- Ama2 Sr2GeSe4(010) on Fm-3m GeTe(100): ML-r2SCAN+rVV10 with HSE06 band edges VBO (Sr<sub>2</sub>GeSe<sub>4</sub> relative to GeTe) -1.49 eV
- BaSrF4 in C2/c: ML-r²SCAN ion-clamped dielectric constant (r²SCAN) 2.23
- SrZnF<sub>6</sub> in P-1: ML-r2SCAN and HSE06 optical permittivity ε<sub>opt</sub> 3.09
- Ir<sub>2</sub>MoGa in I4/mmm: ML-r²SCAN formation energy from the elements -0.31 eV per atom
- AlN(000-1) contacted by Ta<sub>2</sub>Ni: ML-r2SCAN with HSE06 band edges (remark: this method failed a lab check) electron injection barrier 2.34 eV
- Mg<sub>2</sub>HfPd<sub>9</sub>(104) surface in P4/mmm: ML-r²SCAN surface formation energy 1.57 J m⁻²
- CaMg<sub>2</sub>Ti<sub>2</sub>O<sub>7</sub> in Imm2: ML-r²SCAN average linear thermal expansion coefficient at room temperature 9.7 ppm/°C
- AlP<sub>0.5625</sub>Sb<sub>0.4375</sub>/ZnS<sub>0.6875</sub>Se<sub>0.0625</sub>Te<sub>0.25</sub> interface (substrate: InP(001)): ML-HSE06 + spin-orbit coupling (remark: this method failed a lab check) VBO (AlP<sub>0.5625</sub>Sb<sub>0.4375</sub> relative to ZnS<sub>0.6875</sub>Se<sub>0.0625</sub>Te<sub>0.25</sub>) 0.47 eV
- Y3Ni6Zn5 in Immm: ML-PBEsol formation energy from the elements -0.39 eV per atom
- AuIr5S8 in F-43m: ML-r²SCAN estimated band-gap energy 0.00 eV
- KMg3Ga8 in P3m1: ML-r²SCAN estimated band-gap energy 0.00 eV
- Ta3Si2 in P4/mbm, (111) surface: ML-r2SCAN+rVV10 surface formation energy 2.56 J m⁻²
- Sc<sub>6</sub>OsO<sub>12</sub> in R-3: ML-r²SCAN bulk modulus 188 GPa
- In<sub>8</sub>Te in P-3m1, neutral vacant Te site (Va<sub>Te</sub>), Te-rich chemical potentials: ML-r²SCAN ΔE<sub>f</sub> 1.20 eV
- AlTa in P2<sub>1</sub>3: ML-r²SCAN intrinsic resistivity at 300 K 37.0 μΩ-cm
- BaTe<sub>3</sub>(001) on MoSe<sub>2</sub>(0001): ML-r2SCAN+rVV10 with HSE06 band edges VBO (BaTe<sub>3</sub> relative to MoSe<sub>2</sub>) -0.91 eV
- InAlAs<sub>2</sub>(001) contacted by VCoSi: ML-r2SCAN with HSE06 band edges (remark: this method failed a lab check) electron injection barrier 0.62 eV
- EuZr<sub>3</sub>C<sub>2</sub>N<sub>2</sub> in R-3m: ML-r²SCAN bulk modulus 203 GPa
- Pr(HF)(BiF<sub>4</sub>)<sub>2</sub>F in P2<sub>1</sub>/c, H interstitial migration, ion charge: 1, path: the easiest: ML-r2SCAN on a learned potential's paths migration barrier 0.43 eV
- β-Al<sub>0.5</sub>In<sub>0.5</sub>GaO<sub>3</sub>/β-Al<sub>0.75</sub>Ga<sub>1.25</sub>O<sub>3</sub> interface (substrate: β-Al<sub>1.5</sub>In<sub>0.5</sub>O<sub>3</sub>(010)): an ML model of a dielectric-dependent hybrid + spin-orbit coupling (remark: this method failed a lab check) VBO (β-Al<sub>0.5</sub>In<sub>0.5</sub>GaO<sub>3</sub> relative to β-Al<sub>0.75</sub>Ga<sub>1.25</sub>O<sub>3</sub>) 0.20 eV
- RbBi(SeO<sub>3</sub>)<sub>2</sub> in P6<sub>3</sub>mc: ML-r²SCAN static relative permittivity 13.5
- Al<sub>3</sub>RhS<sub>6</sub> in R-3, neutral vacant Rh site (Va<sub>Rh</sub>), Rh-rich chemical potentials: ML-r²SCAN ΔE<sub>f</sub> 3.78 eV
- HfZr3Se8 in P-1, (01-1) surface, from the bulk band edges: ML-HSE06 ionization energy 5.90 eV
- Nd<sub>5</sub>Fe<sub>2</sub>B<sub>6</sub>(10-110) surface in R-3m: ML-r²SCAN work function Φ 2.92 eV
- GaAs<sub>0.0625</sub>Sb<sub>0.9375</sub>/In<sub>0.1875</sub>Al<sub>0.8125</sub>As<sub>0.375</sub>P<sub>0.3125</sub>Sb<sub>0.3125</sub> interface (substrate: GaAs<sub>0.5625</sub>Sb<sub>0.4375</sub>(001)): ML-HSE06 + spin-orbit coupling (remark: this method failed a lab check) VBO (GaAs<sub>0.0625</sub>Sb<sub>0.9375</sub> relative to In<sub>0.1875</sub>Al<sub>0.8125</sub>As<sub>0.375</sub>P<sub>0.3125</sub>Sb<sub>0.3125</sub>) 0.99 eV
- amorphous La47Zr35Hf18 oxynitride with 26% N: ML-r2SCAN+rVV10 (remark: a learned potential made the glass) mass density 6.53 g/cc
- HfSn3O8 in Pnnm: ML-r²SCAN static relative permittivity 13.5
- amorphous Sr<sub>0.71</sub>Ge<sub>0.2</sub>Ti<sub>0.09</sub>O<sub>1.29</sub>: ML-r²SCAN (remark: a learned potential made the glass) zero-frequency dielectric constant 12.9
- Y<sub>3</sub>Sn<sub>7</sub>Zn<sub>2</sub> in R-3m: ML-r²SCAN estimated band-gap energy 0.00 eV
- Ga<sub>2</sub>GeAl<sub>3</sub> in P2<sub>1</sub>: ML-r²SCAN bulk modulus 74 GPa
- R-3m CsICl2(10-11) on P63/mmc WSe2(0001), fit 2: ML-r2SCAN+rVV10 (remark: this method failed a lab check) work of separation W<sub>sep</sub> 0.18 J m⁻²
- SrGeOS<sub>2</sub> in P2<sub>1</sub>2<sub>1</sub>2<sub>1</sub>: ML-r²SCAN effective mass of electrons 0.44 m₀